Machine-learning estimates, not calculations

When ThO2(110) on top of BiAlO3(11-20) is calculated with surrogate r²SCAN+rVV10, the work of separation W_sep is 1.58 J m-2.
We ran surrogate r²SCAN+rVV10 on YGe3(010) on top of Pt3Ge2(001) and found that its work of separation W_sep is 2.43 J m-2.
When V3B4(110) on top of SmRh(110) is calculated with surrogate r²SCAN+rVV10, the work of separation W_sep is 3.36 J m-2.
We ran surrogate r²SCAN+rVV10 on F-43m AlSb(111)A on Pa-3 RuTe2(111) and found that its work of separation W_sep is 1.74 J m-2.
When CdZnTe2(100) [zincblende (110)] on top of cubic CuI(100) is calculated with surrogate r²SCAN+rVV10, the work of separation W_sep is 0.31 J m-2.
We ran surrogate r²SCAN+rVV10 on Pnma Cr3C2(100) on Fd-3m Si(110) (remark: this method failed a lab check: work of separation) and found that its work of separation W_sep is 3.5 J m-2.
When Pm-3n Nb3Sn(100) on P63/mmc Os(10-11) is calculated with surrogate r²SCAN+rVV10, the work of separation W_sep is 5.19 J m-2.
We ran surrogate r²SCAN+rVV10 on TbMg(100) on top of BaMg2As2(0001) (remark: this method failed a lab check: work of separation) and found that its work of separation W_sep is 1.58 J m-2.
When LaCd(100) on top of RbF(100) is calculated with surrogate r²SCAN+rVV10 (remark: this method failed a lab check: work of separation), the work of separation W_sep is 0.75 J m-2.
We ran surrogate r²SCAN+rVV10 on Im-3m W(110) on Fm-3m TbAs(100) and found that its work of separation W_sep is 2.48 J m-2.
When LaNi2(111) on top of MgPd(111) is calculated with surrogate r²SCAN+rVV10, the work of separation W_sep is 2.38 J m-2.
When CrN(100) on top of Ba3In2O6(001) is calculated with surrogate r²SCAN+rVV10, the work of separation W_sep is 1.39 J m-2.
We ran surrogate r²SCAN+rVV10 on Pm-3m LaCd(110) on I4/mmm NbPd3(112) and found that its work of separation W_sep is 3 J m-2.
When SiO2(100) (I-42d) on top of KBiS2(10-14) is calculated with surrogate r²SCAN+rVV10, the work of separation W_sep is 1.06 J m-2.
When Pm-3m TbZn(110) on P-6m2 NbN(10-12) is calculated with surrogate r²SCAN+rVV10, the work of separation W_sep is 3.74 J m-2.
We ran surrogate r²SCAN+rVV10 on monoclinic MoTe2(001) on top of Ti3Se4(10-10) and found that its work of separation W_sep is 0.92 J m-2.
When Ag(111) on an α-silicon nitride-structured Si3N4(10−10) substrate is calculated with surrogate r²SCAN+rVV10 (remark: this method failed its lab check), the work of separation W_sep is 1.33 J m-2.
We ran surrogate r²SCAN+rVV10 on Sr(111) on SiO2(100) (rutile structure) (remark: this method failed a lab check: a work of adhesion's change between two substrates) and found that its work of separation W_sep is 0.86 J m-2.
We ran surrogate r²SCAN+rVV10 on P42/mnm MoO2(001) on Pnma MgB4(001) (remark: this method failed a lab check: work of separation) and found that its work of separation W_sep is 2.28 J m-2.
When Cs2SnCl6(111) on top of CaCrO4(100) is calculated with surrogate r²SCAN+rVV10, the work of separation W_sep is 0.37 J m-2.
We ran surrogate r²SCAN+rVV10 on PtSe2(0001) on top of Li2Te(111) (remark: this method failed a lab check: work of separation) and found that its work of separation W_sep is 0.37 J m-2.
We ran surrogate r²SCAN+rVV10 on TaN(10-10) (P-62m) on top of Rb2PtC2(11-20) (remark: this method failed a lab check: work of separation) and found that its work of separation W_sep is 1.52 J m-2.
When Fm-3m SrO(100) on Im-3 IrP3(100) is calculated with surrogate r²SCAN+rVV10, the work of separation W_sep is 0.94 J m-2.
When Ir(110) on top of Os(0001) is calculated with surrogate r²SCAN+rVV10, the work of separation W_sep is 5.57 J m-2.
When PtSe2(0001) on top of YNiSb(110) is calculated with surrogate r²SCAN+rVV10 (remark: this method failed a lab check: work of separation), the work of separation W_sep is 1.2 J m-2.
When Au(110) on top of rhombohedral GeTe(11-20) is calculated with surrogate r²SCAN+rVV10 (remark: this method failed a lab check: work of separation), the work of separation W_sep is 1.32 J m-2.
We ran surrogate r²SCAN+rVV10 on KCl(100) on top of KN3(001) and found that its work of separation W_sep is 0.26 J m-2.
When Ag2ZnSiO4(010) on top of MgGeAs2(110) is calculated with surrogate r²SCAN+rVV10, the work of separation W_sep is 1.06 J m-2.
We ran surrogate r²SCAN+rVV10 on Sr2ZnN2(001) on top of NaInS2(10-14) and found that its work of separation W_sep is 1.05 J m-2.
When Zr(10-11) on top of ScPO4(100) is calculated with surrogate r²SCAN+rVV10 (remark: this method failed a lab check: work of separation), the work of separation W_sep is 1.8 J m-2.
We ran surrogate r²SCAN+rVV10 on Rh(001) on a LiCl(110) substrate (remark: this method failed a lab check: a work of adhesion's change between two substrates) and found that its work of separation W_sep is 0.77 J m-2.
We ran surrogate r²SCAN+rVV10 on CuAl2(110) on top of TiN(100) and found that its work of separation W_sep is 1.35 J m-2.